Properties predicted by machine learning for possibly hypothetical materials:

ML-DD-r²SCANH with spin-orbit coupling run on monoclinic Mg2MnSc2S6 (C2/c, No. 15) finished: minimum direct energy gap less the fundamental gap with the dielectric-dependent hybrid DD-r²SCANH = 0.037 eV